Task: estimate the ML-r2SCAN+U result for double perovskite TaCrCa$_{2}$O$_{6}$ (at 300 K).
Answer: coherence contribution to lattice thermal conductivity in percent 7.3